Estimates from a network trained on simulations (not first-principles results):

With ML-r2SCAN+rVV10 with HSE06 band edges, we obtain for a substitutional As impurity at the Sn site in FO3PSn [P21/c, No. 14] (remark: further charges may be stable) an E(+/0) - E_VBM of 2.69 eV.

With ML-r2SCAN with HSE06 band edges, we obtain for O vacancy in Ba3P2O8 [R-3m] (remark: further charges may be stable) an E(+/0) - E_VBM of 2.79 eV.

With ML-HSE06, we obtain for Cl on O's site in Y3ScO6 [R-3] (remark: further charges may be stable) an E(+/0) - E_VBM of 5.23 eV.

Calculations on a native Li interstitial in BErLiO6P [C2/c, No. 15] with ML-DD-RSH-CAM (remark: further charges may be stable; 4f levels left out) yield an E(+/0) - E_VBM of 8.38 eV.

Calculations on O vacancy in Nb2Ge2AuIO10 [Cc] with ML-HSE06 (remark: further charges may be stable) yield an E(+/0) - E_VBM of 1.59 eV.

Calculations on a substitutional Pr impurity at the Sr site in GaP3Sr3 [P63/m, No. 176] with ML-r2SCAN with HSE06 band edges (remark: further charges may be stable; 4f levels left out) yield an E(+/0) - E_VBM of 1.44 eV.

With ML-r2SCAN+rVV10 with HSE06 band edges, we obtain for Sr on Ag's site in AgPO4 [C2/m] (remark: further charges may be stable) an E(+/0) - E_VBM of 0.83 eV.

Calculations on interstitial F in CsAl2Ti2F15 [R-3c] with ML-HSE06 (remark: further charges may be stable) yield an E(+/0) - E_VBM of 1.57 eV.

Calculations on a substitutional Sr impurity at the Ag site in Ag2S4ZnZr [I-42m, No. 121] with ML-HSE06 (remark: further charges may be stable) yield an E(+/0) - E_VBM of 2.16 eV.

Calculations on a substitutional P impurity at the N site in N4Zr3 [Pnma, No. 62] with ML-r2SCAN with HSE06 band edges (remark: further charges may be stable) yield an E(+/0) - E_VBM of 0.81 eV.

Calculations on a substitutional O impurity at the Te site in AsSiTe3 [P-31m, No. 162] with ML-HSE06 (remark: further charges may be stable) yield an E(+/0) - E_VBM of 0.06 eV.

Calculations on a substitutional La impurity at the Sr site in S4SiSr2 [P21/m, No. 11] with ML-HSE06 (remark: further charges may be stable) yield an E(+/0) - E_VBM of 3.35 eV.

Calculations on interstitial Sn in CaSn2O5 [Cmcm] with ML-DD-RSH-CAM (remark: further charges may be stable) yield an E(+/0) - E_VBM of 5.04 eV.

With ML-r2SCAN with HSE06 band edges, we obtain for a substitutional Cl impurity at the O site in Ga7InO12 [P-1, No. 2] (remark: further charges may be stable) an E(+/0) - E_VBM of 3.91 eV.

Calculations on antisite Zn on the Se sublattice in MgSe2Zn [I-42d, No. 122] with ML-HSE06 (remark: further charges may be stable) yield an E(+/0) - E_VBM of 1.90 eV.

With ML-r2SCAN+rVV10 with HSE06 band edges, we obtain for As on Ga's site in Ga4Sb3As [P-43m] (remark: further charges may be stable) an E(+/0) - E_VBM of 0.33 eV.

With ML-HSE06, we obtain for a vacant Sb site in AlCs3Sb2 [Ibam, No. 72] (remark: further charges may be stable) an E(+/0) - E_VBM of 1.03 eV.

Calculations on antisite S on the Cd sublattice in CaCd3S4 [P-43m, No. 215] with ML-HSE06 (remark: further charges may be stable) yield an E(+/0) - E_VBM of 0.89 eV.

Calculations on In on Cu's site in CuSbS3 [R-3] with ML-HSE06 (remark: further charges may be stable) yield an E(+/0) - E_VBM of 0.83 eV.

Calculations on a native Ce interstitial in AsCeP4 [P21/m, No. 11] with ML-DD-RSH-CAM (remark: further charges may be stable) yield an E(+/0) - E_VBM of 0.83 eV.

With ML-HSE06, we obtain for a substitutional Al impurity at the Zn site in MgS2Zn [Pmc21, No. 26] (remark: further charges may be stable) an E(+/0) - E_VBM of 3.85 eV.

Calculations on In on Cd's site in Hg3CdS4 [I-42m] with ML-HSE06 (remark: further charges may be stable) yield an E(+/0) - E_VBM of 0.80 eV.

Calculations on H in an interstitial position in InN2Sc [R-3m, No. 166] with ML-HSE06 (remark: further charges may be stable) yield an E(+/0) - E_VBM of 2.49 eV.

With ML-HSE06, we obtain for F on O's site in Sn3O4 [P21/c] (remark: further charges may be stable) an E(+/0) - E_VBM of 2.18 eV.

With ML-DD-RSH-CAM, we obtain for a substitutional Er impurity at the Tl site in I6KTeTl [C2/c, No. 15] (remark: further charges may be stable; 4f levels left out) an E(+/0) - E_VBM of 1.67 eV.

With ML-r2SCAN+rVV10 with HSE06 band edges, we obtain for Ag on Cd's site in MgCd3Se4 [Pmn21] (remark: further charges may be stable) an E(+/0) - E_VBM of 0.15 eV.

With ML-HSE06, we obtain for antisite Br on the O sublattice in BrCrNdO4 [P-1, No. 2] (remark: further charges may be stable; 4f levels left out) an E(+/0) - E_VBM of 0.70 eV.

With ML-r2SCAN with HSE06 band edges, we obtain for a substitutional Te impurity at the Br site in BrCLaN2 [P21/m, No. 11] (remark: further charges may be stable) an E(+/0) - E_VBM of 1.37 eV.

With ML-r2SCAN with HSE06 band edges, we obtain for a substitutional C impurity at the O site in O12TeY6 [R-3, No. 148] (remark: further charges may be stable) an E(+/0) - E_VBM of 3.08 eV.

Calculations on W on Ta's site in Ba2ScTaO6 [Fm-3m] with ML-HSE06 (remark: further charges may be stable) yield an E(+/0) - E_VBM of 3.63 eV.

With ML-HSE06, we obtain for Ca on O's site in SrIn2Si3O10 [P-1] (remark: further charges may be stable) an E(+/0) - E_VBM of 4.07 eV.

With ML-r2SCAN with HSE06 band edges, we obtain for a substitutional F impurity at the O site in CdMg5O6 [C2/m, No. 12] (remark: further charges may be stable) an E(+/0) - E_VBM of 4.51 eV.